Estimated by a model fitted to DFT

Crystal	Space group	Case	Functional	Remark	Result
m-HfO₂	-	W-C pair (W_{Hf}–C_{O})	estimated hybrid DFT (HSE06)	shallow levels aren't counted	double acceptor level (-/2-) above Ev 4.77 eV
α-Al₂O₃	No. 167	Hf-Fe pair (Hf_{Al}–Fe_{Al})	surrogate hybrid DFT (HSE06)	shallow levels aren't counted	double donor level (2+/+) above Ev 0.69 eV
β-Ga₂O₃	No. 12	Hf-Fe pair (Hf_{Ga}–Fe_{Ga})	ML-estimated hybrid DFT (HSE06)	shallow levels aren't counted	donor level (+/0) above Ev 3.24 eV
4H-SiC	-	In-Al pair (In_{Si}–Al_{Si})	ML-hybrid DFT (HSE06)	shallow levels aren't counted	acceptor level (0/-) above Ev 0.35 eV
α-quartz SiO₂	No. 154	N-N pair (Nᵢ–N_{O})	estimated hybrid DFT (HSE06)	shallow levels aren't counted	transition level (0/2-) above Ev 5.59 eV